Estimates, from a fitted model

# ML-estimated band gap [electron volts]; ML-estimated heat of formation [eV/at.]; ML-estimated high-frequency dielectric constant; ML-estimated linear thermal expansion coefficient [10⁻⁶/K]
NiSe3Ta 0.43 -0.70 17.5 12.8
Gd2GeHgS7Zn 2.67 -1.31 6.4 10.5
Li8Be5B5.64Nd0.36O18 7.24 -2.78 2.58 12.9
PZn2BiO6 3.31 -1.96 3.72 9.2
europium trihydride (EuH3) 1.99 -0.55 6.8 19.7
Sr0.7Sn0.3O 2.91 -2.62 4.52 12.8
LiBiS1.6Te0.4 0.60 -0.74 10.5 19.5
Rb2Zn3S3O10 5.53 -1.77 2.68 20.2
AgBiSe4Zn2 1.08 -0.49 10.0 12.1
Al2FeS4 1.93 -1.15 5.9 10.1
Nd3Si2S8Cl 3.01 -1.77 5.7 12.6
BaOTeY 1.64 -2.54 6.2 14.5
In0.3Zn0.7TaO4 4.22 -2.61 4.41 6.1
Cu4Gd4O9Rb2 2.89 -2.43 4.33 9.3
CdCsScTe3 1.54 -1.13 6.6 21.7
melilite-type Ca2Ge2MgO7 5.48 -2.73 2.86 8.7
Cl3La3MoO6 3.36 -3.08 4.19 12.9
NaO2Tb 5.56 -3.08 3.38 14.4
Ag6FeO12P3 2.68 -1.55 3.74 11.4
Cs2NaHoF6 9.86 -3.62 2.15 31.1
EuNi2Se4Sn 0.86 -0.82 14.2 14.5
FeO6PSbTl 2.41 -1.82 3.64 11.2
EuBe2P2 0.97 -0.91 9.6 9.7
F8PbY2 6.55 -3.83 2.70 16.9
CuW0.8Se0.2O4 2.42 -1.57 4.59 9.3
orthorhombic CdKNdTe3 (Cmcm, #63) 1.77 -1.20 6.8 20.6
BiCeO3 2.01 -2.63 5.3 12.4
Pr2Se5SnZn 1.51 -1.45 9.3 13.8
Ag2GeMnS4 2.35 -0.51 6.0 6.4
Cs2.98Tl0.02Bi2Cl9 3.15 -1.63 3.47 34.8
Nb0.3P1.7O5 3.93 -2.40 2.74 14.4
Ga3Te2.8Se0.2 1.59 -0.55 8.8 13.7